Within ML-r2SCAN+SOC, Ac<sub>2</sub>ZnHClO<sub>7</sub> in P-31m is found to have a SOC-corrected r2SCAN band gap of 3.7 eV.
Within ML-r2SCAN+rVV10, P63/mmc Pt2B(0001) on P6/mmm ZrB2(10-11) is found to have a d<sub>min</sub> (film–substrate) of 2.1 Å.
Within ML-r2SCAN+rVV10 shifted to the HSE06 gap, Ga<sub>2</sub>Te<sub>2</sub>S in R-3m is found to have a long-wavelength refractive index of 3.0.
Within ML-r2SCAN, LaAg<sub>2</sub>Ga in Amm2 is found to have an interband ε<sub>2</sub> at 1 eV of 40.
Within ML-r2SCAN, Nb2Ir9Te2 in I4mm is found to have an atomisation energy per atom of 6.6 eV atom⁻¹.
Within ML-r2SCAN, AcAgBi2 in P4/nmm is found to have a Debye temperature θ<sub>D</sub> of 170 K.
Within ML-r2SCAN+U, AcMoO4 in C2/c is found to have a vibrational contribution to the free energy at 100 K of 59 meV atom⁻¹.
Within ML-r2SCAN+rVV10, K<sub>2</sub>Tb<sub>2</sub>S<sub>3</sub>O in P6<sub>3</sub>/mmc is found to have a C13 of 28 GPa.